| Compound | Symmetry | Method | Result |
|---|---|---|---|
| LaLuO3 | Pnma | ML-r2SCAN | mean linear thermal expansion at 300 K 7.5 ppm/K |
| LaNbO₄ (lanthanum niobate) | No. 15 | ML-r2SCAN, quasi-harmonic to first order | mean linear thermal expansion at 300 K by r2SCAN 11.8 10⁻⁶/K |
| MgZrN₂ | No. 141 | ML-r2SCAN, quasi-harmonic to first order | mean linear thermal expansion at 300 K by r2SCAN 9.3 10⁻⁶/K |
| NbSb | I41md | ML-r2SCAN | mean linear thermal expansion at 300 K 7.0 ppm/K |
| ZrTi₂C | No. 139 | ML-r2SCAN | mean linear thermal expansion at 300 K 5.9 ppm/K |
| Mg₂₃Ti₆Zn₄CdAg₅ | No. 164 | ML-r2SCAN, quasi-harmonic to first order | mean linear thermal expansion at 300 K by r2SCAN 16.6 10⁻⁶/K |
| Sr₂CuGe₂ | No. 12 | ML-r2SCAN, quasi-harmonic to first order | mean linear thermal expansion at 300 K by r2SCAN 16.2 10⁻⁶/K |
| Ca₈La₇Bi₈InSe₃₂ | No. 8 | ML-r2SCAN, quasi-harmonic to first order | mean linear thermal expansion at 300 K by r2SCAN 12.8 10⁻⁶/K |
| Mg₂RhAu₃ | No. 166 | ML-r2SCAN, quasi-harmonic to first order | mean linear thermal expansion at 300 K by r2SCAN 13.6 10⁻⁶/K |
| Ag₂Y₂Mg₂InPd | No. 115 | ML-r2SCAN, quasi-harmonic to first order | mean linear thermal expansion at 300 K by r2SCAN 16.8 10⁻⁶/K |
| SrIrTeO₆ | No. 149 | ML-r2SCAN, quasi-harmonic to first order | mean linear thermal expansion at 300 K by r2SCAN 6.4 10⁻⁶/K |
| Ni₃RuGe₂ | No. 26 | ML-r2SCAN, quasi-harmonic to first order | mean linear thermal expansion at 300 K by r2SCAN 11.2 10⁻⁶/K |
| TiFe2CoSi2 | Pnma | ML-r2SCAN | mean linear thermal expansion at 300 K 9.0 ppm/K |
| Hf2NbGe | P4/mmm | ML-r2SCAN | mean linear thermal expansion at 300 K 7.7 ppm/K |
| Na₂Cu₄S₃ | No. 12 | ML-r2SCAN | mean linear thermal expansion at 300 K 23.4 ppm/K |
| HfTa₂Co₂CuInSn₂ | No. 156 | ML-r2SCAN, quasi-harmonic to first order | mean linear thermal expansion at 300 K by r2SCAN 7.5 10⁻⁶/K |
| AgSe | No. 160 | ML-r2SCAN+rVV10 | mean linear thermal expansion at 300 K 9.7 ppm/K |
| Nb₁₀Ge₇ | No. 162 | ML-r2SCAN, quasi-harmonic to first order | mean linear thermal expansion at 300 K by r2SCAN 8.0 10⁻⁶/K |
| Mn₃Pd₅ | No. 65 | ML-r2SCAN | mean linear thermal expansion at 300 K 13.1 ppm/K |
| Cu2Ru2O5 | Pna21 | ML-r2SCAN | mean linear thermal expansion at 300 K 6.5 ppm/K |
| ErMnGe | Pnma | ML-r2SCAN | mean linear thermal expansion at 300 K 12.0 ppm/K |
| Mg₂VRh₅B₂ | No. 127 | ML-r2SCAN, quasi-harmonic to first order | mean linear thermal expansion at 300 K by r2SCAN 9.0 10⁻⁶/K |
| NaBr (sodium bromide) | No. 225 | ML-r2SCAN+rVV10, quasi-harmonic to first order | mean linear thermal expansion at 300 K by r2SCAN 34.7 10⁻⁶/K |
| VCoSi | No. 11 | ML-r2SCAN | mean linear thermal expansion at 300 K 7.9 ppm/K |